Estimates, from a fitted model

For each compound: ML-estimated band gap [electron-volts]; ML-estimated highest phonon frequency [cm-1]; ML-estimated polycrystalline shear modulus [GPa]
Cu2PbO1.96Br0.04 (space group C2/c, #15) 1.79, 610, 20.8
CdSiAs1.3P0.7 1.89, 460, 35.5
TlLiTe2 0.54, 310, 9.1
Ca0.94Ir0.06O (space group Fm-3m, #225) 3.86, 410, 75
ZnHg3S2I4 2.25, 360, 8.6
Ti3K4Se14 1.46, 340, 10.1
MoSe0.4S0.6O 1.66, 660, 48.5
Ca0.94Sr0.06MnO3 1.48, 740, 103